formula; symmetry; case; theory; surface energy per unit area [J m⁻²]
LiMnPt; Cmcm, No. 63; (130) surface; ML-r2SCAN+rVV10; 1.47